Machine-learning estimates, not calculations

formula, theory, ideal work of separation [J m-2]
pyrite-type PdAs2(111)/cubic NiAl(110), estimated r2SCAN+rVV10, 2.21